{"compound": "Ta4CS5", "space_group": "Cmcm", "method": "ML-r2SCAN", "predicted Eg [eV]": 0.0}
{"compound": "CsPaUO6", "space_group": "Imma", "method": "ML-r2SCAN", "predicted Eg [eV]": 2.0}
{"compound": "Cu4Th3O4", "space_group": "I4/mmm", "method": "ML-r2SCAN", "predicted Eg [eV]": 0.0}
{"compound": "KReN2", "space_group": "P63/mmc", "method": "ML-r2SCAN", "predicted Eg [eV]": 0.0}